Surrogate-model predictions

surrogate r²SCAN+rVV10 gives P6/mmm AlB2(10-11) on P63/mmc Hf(0001) a separation work of 4.44 J/m2.
surrogate r²SCAN+rVV10 predicts that Mo3Ge (100) [Pm-3n] on a Ta2C (10-10) [P-3m1] substrate has a separation work of 5.59 J/m2.
surrogate r²SCAN+rVV10 predicts that P-6m2 GaSe(0001) on Pmn21 Ag3AsS4(010) has a separation work of 0.27 J/m2.
surrogate r²SCAN+rVV10 predicts that Pnma ZrPtGe(001) on F-43m AlAs(111)A (remark: this method failed a lab check: work of separation) has a separation work of 2.14 J/m2.
surrogate r²SCAN+rVV10 predicts that CoAl2O4 (100) [Fd-3m] on a GaAs (100) [F-43m] substrate has a separation work of 1.87 J/m2.
surrogate r²SCAN+rVV10 predicts that Li (110) [Im-3m] on a LiTaO3 (11-20) [R3c] substrate (remark: this method failed a lab check: work of separation) has a separation work of 1.69 J/m2.
surrogate r²SCAN+rVV10 predicts that Ti3SiC2 (0001) [P63/mmc] on a BaH2 (001) [Pnma] substrate (remark: this method failed a lab check: work of separation) has a separation work of 1.84 J/m2.
surrogate r²SCAN+rVV10 gives Pm-3m YZn(100) on I-4 Cu2ZnSnS4(001) (remark: this method failed a lab check: work of separation) a separation work of 3.48 J/m2.
surrogate r²SCAN+rVV10 predicts that I41/amd Sn(100) on Ibam Ba2ZnAs2(010) (remark: this method failed a lab check: work of separation) has a separation work of 0.92 J/m2.
surrogate r²SCAN+rVV10 gives Ni3Ge (100) [Pm-3m] on a BeS (110) [F-43m] substrate (remark: this method failed a lab check: work of separation) a separation work of 2.18 J/m2.
surrogate r²SCAN+rVV10 predicts that Cu (001) on a rutile-type SiO2 (100) substrate (remark: this method failed a lab check: a work of adhesion's change between two substrates) has an ideal work of separation (W_sep) of 0.46 J/m2.
surrogate r²SCAN+rVV10 predicts that Mo3Ge (110) [Pm-3n] on a LaMg2 (110) [Fd-3m] substrate has a separation work of 3.08 J/m2.
surrogate r²SCAN+rVV10 predicts that LaSF (101) [P4/nmm] on a ZnCl2 (010) [Pna21] substrate has a separation work of 0.7 J/m2.
surrogate r²SCAN+rVV10 gives Cmc21 Cs2Se3(010) on P-421m BaTe3(001) a separation work of 0.27 J/m2.
surrogate r²SCAN+rVV10 predicts that Pnma ZrGe(001) on Cmcm AgCuS(001) (remark: this method failed a lab check: work of separation) has a separation work of 1.98 J/m2.
surrogate r²SCAN+rVV10 gives ThRh3 (100) [Pm-3m] on a NbN (100) [Fm-3m] substrate a separation work of 3.61 J/m2.
surrogate r²SCAN+rVV10 predicts that P-6m2 ZrTe(10-11) on Fddd BaAu2P4(001) (remark: this method failed a lab check: work of separation) has a separation work of 2.52 J/m2.
surrogate r²SCAN+rVV10 gives ZrS (001) [P4/nmm] on a Co (100) [Fm-3m] substrate a separation work of 2.33 J/m2.
surrogate r²SCAN+rVV10 gives TlF (100) [Pbcm] on a RuAl2 (101) [Fddd] substrate a separation work of 0.62 J/m2.
surrogate r²SCAN+rVV10 gives ZnS (0001)A [P63mc] [4H polytype] on a MgBe2N2 (0001) [P-3m1] substrate a separation work of 0.33 J/m2.
surrogate r²SCAN+rVV10 predicts that PtGe2 (110) [Pnnm] on a VTc (110) [Pm-3m] substrate has a separation work of 3.31 J/m2.
surrogate r²SCAN+rVV10 predicts that WN (0001) [P-6m2] on a MoO2 (101) [P42/mnm] substrate has a separation work of 3.72 J/m2.
surrogate r²SCAN+rVV10 predicts that CaMoO4 (112) [I41/a] on a LuTaO4 (010) [P2/c] substrate has a separation work of 1.06 J/m2.
surrogate r²SCAN+rVV10 predicts that Fm-3m LiH(100) on Fm-3m Tl2PtCl6(111) has a separation work of 0.49 J/m2.
surrogate r²SCAN+rVV10 gives I4/mcm CoSn2(100) on P-6m2 MoP(10-10) a separation work of 1.49 J/m2.
surrogate r²SCAN+rVV10 predicts that Pnma NiSi(001) on Pm-3m Pd3Sn(110) has a separation work of 3.67 J/m2.
surrogate r²SCAN+rVV10 predicts that CuS (0001) [P63/mmc] on a Ca3SiO (100) [Pnma] substrate (remark: this method failed a lab check: work of separation) has a separation work of 1.97 J/m2.
surrogate r²SCAN+rVV10 gives Ccce AuSn4(010) on Fm-3m Co2FeAl(100) a separation work of 3.4 J/m2.
surrogate r²SCAN+rVV10 gives Sr(001) on Al-ended Ti2AlC(0001) (211 MAX structure) (remark: this method has passed no lab check, and failed one on pairs that react) an ideal work of separation (W_sep) of 1.24 J/m2.
surrogate r²SCAN+rVV10 predicts that SrZn2P2 (0001) [P-3m1] on a LiI (111) [Fm-3m] substrate has a separation work of 0.7 J/m2.
surrogate r²SCAN+rVV10 predicts that P-421c Pd4Se(001) on Fm-3m Co2MnSn(100) has a separation work of 4.03 J/m2.
surrogate r²SCAN+rVV10 gives I4/mcm Hf2Si(101) on P42/mnm RuO2(110) a separation work of 4.78 J/m2.